A fitted model's guesses for real and hypothetical materials

Cu3Au(111) on a Li3PO4(010) (lithiophosphate structure) substrate / ML-r2SCAN+rVV10 (remark: this method failed a lab check) / W_sep 0.58 J m-2
CoAl(110) on a TiO2-ended BaTiO3(001) (cubic perovskite structure) substrate / ML-r2SCAN+rVV10 (remark: this method failed a lab check) / W_sep 1.71 J m-2
Os(0001) on a VSi2(0001) (C40 structure) substrate / ML-r2SCAN+rVV10 (remark: this method failed a lab check) / W_sep 5.15 J m-2
Pd(111) on a Sr-ended SrHfO3(101) (orthorhombic perovskite structure) substrate / ML-r2SCAN+rVV10 (remark: this method failed a lab check) / W_sep 1.17 J m-2
Pd(111) on a TaC(110) (rock salt structure) substrate / ML-r2SCAN+rVV10 (remark: this method failed a lab check) / W_sep 4.57 J m-2
Bi(0001) on a HfGeO4(112) (scheelite structure) substrate / ML-r2SCAN+rVV10 (remark: this method failed a lab check) / W_sep 0.67 J m-2
Cu(111) on a MoSi-ended Mo5Si3(110) (W5Si3 structure) substrate / ML-r2SCAN+rVV10 (remark: this method failed a lab check) / W_sep 3.62 J m-2
Cu3Au(111) on Ta-ended Ta2B(001) (CuAl2 structure) / ML-r2SCAN+rVV10 (remark: this method failed a lab check) / W_sep 4.07 J m-2
Ni(001) on a B-ended Mo2B(001) (CuAl2 structure) substrate / ML-r2SCAN+rVV10 (remark: this method failed a lab check) / W_sep 4.93 J m-2
Re(0001) on a WSi2(110) (molybdenum disilicide structure) substrate / ML-r2SCAN+rVV10 (remark: this method failed a lab check) / W_sep 5.10 J m-2
TiN(001) on Nb2O5(100) (B-type pentoxide structure) / ML-r2SCAN+rVV10 (remark: this method failed a lab check) / W_sep 1.39 J m-2
Ti(0001) on SrO-ended SrTiO3(001) (cubic perovskite structure) / ML-r2SCAN+rVV10 (remark: this method failed a lab check) / W_sep 1.77 J m-2
Mg(0001) on a ZnWO4(010) (wolframite structure) substrate / ML-r2SCAN+rVV10 (remark: this method failed a lab check) / W_sep 1.01 J m-2
Nb(110) on a SnO2-ended BaSnO3(001) (cubic perovskite structure) substrate / ML-r2SCAN+rVV10 (remark: this method failed a lab check) / W_sep 3.15 J m-2
Al(111) on a VC(110) (rock salt structure) substrate / ML-r2SCAN+rVV10 (remark: this method failed a lab check) / W_sep 3.78 J m-2
Pd(001) on a Ni2Si(101) (Co2Si structure) substrate / ML-r2SCAN+rVV10 (remark: this method failed a lab check) / W_sep 4.02 J m-2
Cu(001) on a LaInO3(010) (orthorhombic perovskite structure) substrate / ML-r2SCAN+rVV10 (remark: this method failed a lab check) / W_sep 2.13 J m-2
Sn(100) on PbF2(110) (fluorite structure) / ML-r2SCAN+rVV10 (remark: this method failed a lab check) / W_sep 0.33 J m-2
Ru(0001) on TiSi-ended Ti5Si3(10−11) (Mn5Si3 structure) / ML-r2SCAN+rVV10 (remark: this method failed a lab check) / W_sep 4.56 J m-2
CuPd(110) on a TiSi-ended Ti5Si3(10−11) (Mn5Si3 structure) substrate / ML-r2SCAN+rVV10 (remark: this method failed a lab check) / W_sep 3.81 J m-2
Ir(001) on Ta2B(101) (CuAl2 structure) / ML-r2SCAN+rVV10 (remark: this method failed a lab check) / W_sep 5.96 J m-2
NiAl(110) on an YB6(111) (calcium hexaboride structure) substrate / ML-r2SCAN+rVV10 (remark: this method failed a lab check) / W_sep 1.95 J m-2
Al(001) on a Ti-ended TiB2(0001) (aluminium diboride structure) substrate / ML-r2SCAN+rVV10 (remark: this method failed a lab check) / W_sep 4.20 J m-2
Pt(111) on a B-ended ZrB2(0001) (aluminium diboride structure) substrate / ML-r2SCAN+rVV10 (remark: this method failed a lab check) / W_sep 4.68 J m-2
Ir(111) on a Sr-ended SrVO3(001) (cubic perovskite structure) substrate / ML-r2SCAN+rVV10 (remark: this method failed a lab check) / W_sep 1.31 J m-2
Na(110) on N-ended MoN(11−20) (δ-MoN structure) / ML-r2SCAN+rVV10 (remark: this method failed a lab check) / W_sep 1.15 J m-2
Sc(0001) on a Pd2Si(10−11) (Fe2P structure) substrate / ML-r2SCAN+rVV10 (remark: this method failed a lab check) / W_sep 3.53 J m-2
Mo(110) on a ZrO2(210) (polar orthorhombic hafnia structure) substrate / ML-r2SCAN+rVV10 (remark: this method failed a lab check) / W_sep 1.69 J m-2
Ce(111) on a WSi2(110) (molybdenum disilicide structure) substrate / ML-r2SCAN+rVV10 (remark: this method failed a lab check) / W_sep 3.36 J m-2
Sr(001) on a BaO(001) (rock salt structure) substrate / ML-r2SCAN+rVV10 (remark: this method failed a lab check) / W_sep 0.52 J m-2
CoAl(110) on a Ta2O5(111) (B-type pentoxide structure) substrate / ML-r2SCAN+rVV10 (remark: this method failed a lab check) / W_sep 1.20 J m-2
TiAl(101) on a Zr-ended ZrB2(0001) (aluminium diboride structure) substrate / ML-r2SCAN+rVV10 (remark: this method failed a lab check) / W_sep 3.87 J m-2